Estimated by a model fitted to DFT

| compound | functional | remark | work of separation [J/m²] |
|---|---|---|---|
| Pnma Cr3C2(001) on Pca21 CoAsS(010) | ML-predicted r2SCAN+rVV10 | this method failed a lab check: work of separation | 2.98 |
| ScB₂ (101̄1) with an YB₂ (101̄1) overlayer | ML-predicted r2SCAN+rVV10 | - | 2.45 |